Machine-learning estimates, not calculations

formula; space group; case; functional; remark; result
alpha-aluminium oxide; -; I_O-Sn_Al complex; ML-estimated hybrid DFT (HSE06); -; binding energy for neutral defects (positive if bound) 3.11 eV
2H-tungsten(IV) selenide; P6_3/mmc, hexagonal; Nb_W-Ti_W complex; ML-estimated hybrid DFT (HSE06); -; binding energy for (Nb_W-Ti_W)′′ from Nb_W′ + Ti_W′ (positive if bound) -0.53 eV
low quartz (silicon(IV) oxide); -; B_Si-Ga_O complex; surrogate hybrid DFT (HSE06); -; binding energy for neutral defects (positive if bound) 4.72 eV
4H-carborundum; -; diffusion of interstitial Mn, 1- charge state; ML-predicted DFT (r2SCAN); -; migration barrier 2.27 eV
beta-trisilicon tetranitride; -; H_i-K_i complex; ML-predicted hybrid DFT (HSE06); -; binding energy for neutral defects (positive if bound) 4.01 eV
germanium; -; Sb_Ge-K_i complex; estimated hybrid DFT (HSE06); -; binding energy for (Sb_Ge-K_i)^{×} from Sb_Ge^{•} + K_i^{•} + 2 e⁻ (positive if bound) -0.07 eV
C; Fd-3m; Al on C's site next to interstitial N; ML-hybrid DFT (HSE06); shallow levels aren't counted; charge-state transition level (−/2−) referenced to the VBM 4.15 eV
h-BN; P63/mmc; N on B's site next to Nb on B's site; ML-predicted hybrid DFT (HSE06); shallow levels aren't counted; charge-state transition level (+/0) referenced to the VBM 2.62 eV
monoclinic hafnium dioxide; P2_1/c, monoclinic; Ta_Hf-Ni_i complex; estimated hybrid DFT (HSE06); -; binding energy for (Ta_Hf-Ni_i)′ from Ta_Hf′ + Ni_i^{×} (positive if bound) 0.58 eV
tungstenite (tungsten(IV) sulfide); P6_3/mmc, hexagonal; Ca_W-O_S complex; estimated hybrid DFT (HSE06); shallow levels aren't counted; charge-state transition level (−/2−) referenced to the VBM 0.66 eV
magnesium monoxide; -; Sn_Mg-Ti_Mg complex; ML-predicted hybrid DFT (HSE06); -; binding energy for (Sn_Mg-Ti_Mg)^{••} from Sn_Mg^{•} + Ti_Mg^{•} (positive if bound) -0.01 eV
rutile SnO2; P42/mnm; N on O's site next to interstitial Mn; surrogate hybrid DFT (HSE06); -; binding energy for Fermi energy at the conduction band edge (positive if bound) 1.06 eV
hafnium(IV) silicate; I4_1/amd, tetragonal; Nb_Si-v_Hf complex; surrogate hybrid DFT (HSE06); -; binding energy for Fermi energy at the conduction band edge (positive if bound) -0.53 eV
aluminium nitride; -; As_N-Li_Al complex; ML-estimated hybrid DFT (HSE06); shallow levels aren't counted; charge-state transition level (0/−) referenced to the VBM 2.23 eV
quartz-type germanium oxide; -; Ni_Ge-P_Ge complex; surrogate hybrid DFT (HSE06); -; binding energy for neutral defects (positive if bound) 3.9 eV
gallium monoarsenide; -; diffusion of interstitial Re, 3+ charge state; surrogate DFT (r2SCAN); -; migration barrier 1.6 eV
Si; Fd-3m; Ba migration by the interstitial mechanism, diamond-cubic, charge +2; ML-estimated DFT (r2SCAN); -; migration barrier 1.22 eV
zinc monoxide; -; C_O-Cl_O complex; ML-hybrid DFT (HSE06); shallow levels aren't counted; charge-state transition level (+/0) referenced to the VBM 1.62 eV
monoclinic ZrO2; P21/c; Ge on Zr's site next to Re on Zr's site; estimated hybrid DFT (HSE06); -; binding energy for neutral defects (positive if bound) 0.19 eV
hafnium zirconate; Pc, monoclinic; In_Hf-N_O complex, ordered alloy; surrogate hybrid DFT (HSE06); shallow levels aren't counted; charge-state transition level (0/2−) under the CBM 3.4 eV
aluminium arsenide; -; Lu_Al-v_Al complex; surrogate hybrid DFT (HSE06); -; binding energy for (Lu_Al-v_Al)^{•} from Lu_Al^{×} + v_Al^{•} (positive if bound) 0.36 eV
wurtzite GaN; P63mc; K on Ga's site next to Mn on Ga's site; estimated hybrid DFT (HSE06); -; binding energy for (K_Ga-Mn_Ga)^{••} from K_Ga^{×} + Mn_Ga^{••} (positive if bound) 0.8 eV
anatase titanium(IV) oxide; I4_1/amd, tetragonal; Ag_Ti-S_O complex; ML-predicted hybrid DFT (HSE06); -; binding energy for (Ag_Ti-S_O)′′′ from Ag_Ti′′′ + S_O^{×} (positive if bound) 0.6 eV
indium gallium zinc oxide; P2/m, monoclinic; P_Ga-Y_In complex, ordered alloy; surrogate hybrid DFT (HSE06); -; binding energy for (P_Ga-Y_In)^{×} from P_Ga^{×} + Y_In^{×} (positive if bound) 0.18 eV
zinc-blende SiGe; F-43m; P on Ge's site next to interstitial Mn, an ordered alloy; ML-predicted hybrid DFT (HSE06); shallow levels aren't counted; charge-state transition level (+/0) referenced to the VBM 0.85 eV
bixbyite indium sesquioxide; -; diffusion of interstitial Ta, 3+ charge state; estimated DFT (r2SCAN); -; migration barrier 1.77 eV
rhombohedral yttrium oxide fluoride; -; diffusion of interstitial Sn, 2+ charge state; ML-DFT (r2SCAN); -; migration barrier 1.91 eV
bixbyite scandium(III) oxide; -; vacancy-assisted diffusion of substitutional F on O sites, 3+ charge state; estimated DFT (r2SCAN); -; migration barrier 1.05 eV
β-gallia; C2/m, monoclinic; Sn_Ga-C_i complex; ML-estimated hybrid DFT (HSE06); shallow levels aren't counted; charge-state transition level (2+/+) referenced to the VBM 2.82 eV
fluorite-type calcium difluoride; -; diffusion of interstitial Ge, neutral charge state; ML-predicted DFT (r2SCAN); -; migration barrier 0.9 eV
BAs; F-43m; Ca migration by the interstitial mechanism, zinc-blende, charge +2; ML-predicted hybrid DFT (HSE06); -; migration barrier 2.07 eV
gallium(III) antimonide; -; Cl_i-O_i complex; estimated hybrid DFT (HSE06); -; binding energy for (Cl_i-O_i)^{•} from Cl_i^{•} + O_i^{×} (positive if bound) 0.42 eV